* rhombohedral Nb3Al2Ag3PtO12 [R-3m], 300 K: ML-r2SCAN median MFP of heat-carrying phonons 8.4 nm
* KErCl4 [P2/c], at 300 K: ML-r²SCAN+rVV10 median MFP of heat-carrying phonons 9.2 nm